Output of a DFT surrogate

strontium fluoride (110) (fluorite structure) covered by antimony (0001) by ML-r2SCAN+rVV10 with HSE06 band edges → n-type barrier height 5.05 eV
YMnBe13ZnNi6 in Pm by ML-r2SCAN → intraband plasma frequency 2.89 eV
lithium oxide (110) (antifluorite structure) covered by cobalt aluminide (110) by ML-r2SCAN+rVV10 with HSE06 band edges → n-type barrier height 3.45 eV
SrPb3O4 in P-62c by ML-r2SCAN → r2SCAN electronic dielectric constant 5.32
W in Pm-3n, silver dissolved at low concentration by ML-r2SCAN → impurity solution energy relative to its pure element 2.36 eV
Ba3SnZrSe2S4 in Cc, Li on Ba's site by an ML model of the study of a defect (r2SCAN, against HSE06's band edges, with one trapped carrier's self-interaction removed) (remark: further charges may be stable) → E_form (mid-gap Fermi level, growth conditions favoring the defect) 0.50 eV
amorphous N51Al45Si4 oxide by ML-r2SCAN+rVV10 (remark: a learned potential made the glass) → formation energy E_f -2.08 eV atom⁻¹
50ZnO-18SiO2-17GeO2-15WO3 glass (mol%) by ML-r2SCAN (remark: a learned potential made the glass) → static relative permittivity 9.7
Al2GeSb in P-6m2 by ML-r2SCAN → B0 64 GPa
amorphous Al50Hf50 oxynitride with 23% N by ML-r2SCAN+rVV10 (remark: a learned potential made the glass) → Young's modulus 163 GPa
C5H3AgN6 in P1 by ML-r2SCAN+rVV10 → CBM effective mass 4.9 m_0
tetragonal tristrontium silicate (110) on top of cubic strontium oxide (100) by ML-r2SCAN+rVV10 (remark: this method failed a lab check) → work of separation (WoS) 0.82 J m-2
InBi4SbTe3S6 in P2/m by ML-r2SCAN → low-frequency dielectric constant 97
Se2O5 in P21 by ML-r2SCAN → low-frequency dielectric constant 8.7
CdIn4As4S in R3m, Br on S's site by ML-HSE06 (remark: further charges may be stable) → transition level ε(0/1+) measured from the VBM 0.46 eV
Hf in I4_1/amd, tellurium dissolved at low concentration by ML-r2SCAN → impurity solution energy relative to its pure element -0.42 eV
49.7PbO-18.3Nb2O5-32HfO2 glass (mol%) by ML-r2SCAN+rVV10 (remark: a learned potential made the glass) → Young's modulus 57 GPa
Ca5Ge2S2 in Cmce, neutral V(S) defect, S-rich by ML-r2SCANh → defect formation energy 5.26 eV
KSrZnGa2F11 in P1, K(i) defect by ML-HSE06 (remark: further charges may be stable) → transition level ε(0/1+) measured from the VBM 7.08 eV
face-centered cubic Os, magnesium dissolved at low concentration by ML-r2SCAN → impurity solution energy relative to its pure element 0.82 eV
hexagonal tantalum diboride (0001)/cubic lead sulfide (100) by ML-r2SCAN+rVV10 with HSE06 band edges (remark: this method failed a lab check) → n-type barrier height 0.04 eV
silicon covered by Ta0.8La0.2O2.3 by ML-r2SCAN with hybrid band edges (remark: a learned potential made the glass; this method failed a lab check) → ΔEc (Ta0.8La0.2O2.3 relative to Si) 0.89 eV
HfTi3Mn3CoAs8 in P4/nmm, Hf and Co on each other's sites, charge: 0 by ML-r2SCAN+rVV10 → site-exchange energy for two neighboring atoms 1.42 eV
amorphous As28Sr43S29 by ML-r2SCAN+rVV10 (remark: a learned potential made the glass) → formation energy E_f -1.48 eV atom⁻¹